Estimated by a model fitted to DFT

Task: estimate the ML-estimated HSE06 result for Cr at an interstitial site complexed with Sr at the La position in A-type lanthanum sesquioxide (remark: shallow levels aren't counted).
Answer: charge-state transition level (+1/0) referenced to the VBM 3.01 eV

Task: estimate the surrogate HSE06 result for Sn at the Si position complexed with Ga at the Si position in low quartz (silicon(IV) oxide).
Answer: binding energy (energy cost of separating the pair) for Ga<sub>Si</sub><sup>0</sup> + Sn<sub>Si</sub><sup>0</sup> ⇌ (Ga<sub>Si</sub>-Sn<sub>Si</sub>)<sup>0</sup> 0.15 eV

Q: What does ML-predicted r2SCAN give for migration of the Cr<sub>Si</sub>–V<sub>Si</sub> pair in 3C-carborundum (q = -2)?
A: The migration barrier is 3.93 eV.

Q: What does ML-predicted HSE06 give for C on O's site next to Ca on In's site in bixbyite In2O3 [Ia-3]?
A: The binding energy (energy cost of separating the pair) for neutral defects is 3.17 eV.